Machine-learning estimates, not calculations

ScRh₃(111)/ZrNi₃(0001) by ML-estimated r2SCAN+rVV10 -> W_sep 4.79 J m⁻²
InBi(001)/Nb₃Se₄(101̄0) by ML-estimated r2SCAN+rVV10 -> W_sep 0.83 J m⁻²
TbTe(100)/WB₂(0001) by ML-estimated r2SCAN+rVV10 -> W_sep 2.4 J m⁻²
Ac(111)/Cr(110) by ML-estimated r2SCAN+rVV10 -> W_sep 2.43 J m⁻²
CuBSe₂(101)/LaNbO₄(010) by ML-estimated r2SCAN+rVV10 -> W_sep 0.66 J m⁻²
Rh(001) coating on B-terminated ZrB₂(0001) by ML-estimated r2SCAN+rVV10 (remark: this method has passed no lab check, and failed one on pairs that react) -> W_sep 5.83 J m⁻²
Fd-3m LaRh2(111) on Pm-3m NiAl(111) by ML-estimated r2SCAN+rVV10 -> W_sep 3.28 J m⁻²
MgAu(100)/AuSn(101̄0) by ML-estimated r2SCAN+rVV10 -> W_sep 1.73 J m⁻²
LiO(101̄2)/SrS(100) by ML-estimated r2SCAN+rVV10 -> W_sep 0.98 J m⁻²
Au(100)/Ti₃AlN(100) by ML-estimated r2SCAN+rVV10 -> W_sep 3.79 J m⁻²
LaLuO₃(100)/CaZrO₃(100) by ML-estimated r2SCAN+rVV10 -> W_sep 2.99 J m⁻²
Fm-3m Pt(111) on Pm-3m LiTl(100) by ML-estimated r2SCAN+rVV10 -> W_sep 3.04 J m⁻²